Estimated by a model fitted to DFT

diamond cubic Si, Cl_i defect with a single Li interstitial as its nearest neighbour by estimated HSE06 -> charge-neutral pair binding energy 0.68 eV
monoclinic ZrO2, Li_Zr-Sr_Zr pair by ML-estimated HSE06 -> binding energy for all-neutral constituents 1.6 eV